* C10H12ClNO (space group P-1), O vacancy: ML-DD-RSH-CAM (remark: further charges may be stable) ε(+/0) − Ev 1.51 eV
* RhGa on diamond(001): ML-r2SCAN with HSE06 band edges (remark: this method failed a lab check) Ec − EF at the interface 4.59 eV